Machine-learning estimates, not calculations

{"formula": "TiO2", "sg": "I41/amd", "case": "Ca migration by the vacancy mechanism, anatase, on Ti's site, paired with a vacancy of Ti, charge -6", "xc": "ML-r2SCAN", "migration barrier [eV]": 2.16}
{"formula": "YOF", "case": "interstitial Au atom in charge state +1, rhombohedral", "xc": "ML-HSE06", "migration enthalpy [eV]": 1.39}
{"formula": "α-quartz SiO2", "case": "diffusing Zr interstitials in charge state +4", "xc": "ML-estimated r2SCAN", "migration enthalpy [eV]": 1.05}
{"formula": "rhombohedral LaAlO3", "case": "Sn atom at an interstitial site carrying total charge +2", "xc": "ML-r2SCAN", "diffusion barrier [eV]": 1.48}
{"formula": "AlN", "sg": "P63mc", "case": "O(N) diffusing via V(N) with charge 0, wurtzite", "xc": "ML-estimated r2SCAN", "kinetic barrier to long-range diffusion [eV]": 4.89}
{"formula": "Ga2O3", "case": "Cr_int^+2, β-phase", "xc": "ML-predicted r2SCAN", "activation energy for migration [eV]": 0.66}
{"formula": "fcc Ag", "case": "Sb(Ag) diffusing via V(Ag)", "xc": "ML-predicted r2SCAN", "kinetic barrier to long-range diffusion [eV]": 0.56}
{"formula": "SiGe, ordered as zinc blende (the real alloy is random)", "case": "mobile interstitial Ni carrying total charge +1", "xc": "ML-HSE06", "migration barrier [eV]": 0.3}
{"formula": "AlAs", "sg": "F-43m", "case": "mobile interstitial He carrying total charge 0, zinc-blende", "xc": "ML-r2SCAN", "energy barrier for diffusion (excluding formation) [eV]": 0.82}
{"formula": "garnet Y3Al5O12", "case": "Ta interstitial, q = +2", "xc": "ML-predicted r2SCAN", "energy barrier for diffusion (excluding formation) [eV]": 1.4}
{"formula": "C", "sg": "Fd-3m", "case": "Zr migration by the vacancy mechanism, diamond-cubic, on C's site, paired with a vacancy of C, charge +1", "xc": "ML-predicted r2SCAN", "migration enthalpy [eV]": 9.29}
{"formula": "MgO", "sg": "Fm-3m", "case": "Fe_i [+3], rock-salt", "xc": "ML-estimated r2SCAN", "migration barrier [eV]": 0.89}